K3MnSbSe4 in P21/c; ML-r²SCAN+rVV10 shifted to the HSE06 gap; birefringence at 589 nm 0.222
Gd2Hf2O7 in C2/m; ML-r²SCAN shifted to the HSE06 gap; birefringence at 589 nm 0.036